ML-r2SCAN predicts that a (10-2) slab of K2AcBiS4 in P2/m (from the bulk band edges) has an ionisation energy of 4.66 eV. ML-r2SCAN gives an amorphous SiO2–HfO2 dielectric stack incorporating a layer of Gd–Ca–O with cation fractions of 75% Gd and 25% Ca (remark: a learned potential made the glass; this method failed a lab check; the HfO2 is largely crystalline) a ΔVT of -0.592 V. ML-HSE06 predicts that a substitutional Ga impurity at the Ge site in Cu2ZnGeSe2S2 in Pmn2_1 (remark: further charges may be stable) has an acceptor ionization energy (0/1-) of 0.05 eV. ML-HSEsol gives Cs4Cd2PbGe in Amm2 an estimated electronic band gap of 0.59 eV. ML-r2SCAN predicts that a (0001) slab of Pt2In2As in P3m1 has a surface energy σ of 0.64 J m⁻². ML-HSE06 + spin-orbit coupling predicts that Sn/Si0.59375Ge0.3125Sn0.09375 on Al0.125Ga0.875As(110) (remark: this method failed a lab check) has a conduction band step from Sn to Si0.59375Ge0.3125Sn0.09375 of 0.09 eV. ML-r2SCAN+rVV10 predicts that Na4In9Ga3SnGe3P16 in C2/m has an enthalpy of formation of -0.33 eV atom⁻¹. ML-r2SCAN+rVV10 gives SrAl2Te4 in R-3c an electron effective mass of 0.44 m₀.